| formula | space group | theory | resistivity × MFP, worst axis [×10⁻¹⁶ Ω m²] |
|---|---|---|---|
| tetragonal Ti$_6$CoRh | P4/mmm | ML-r2SCAN | 16 |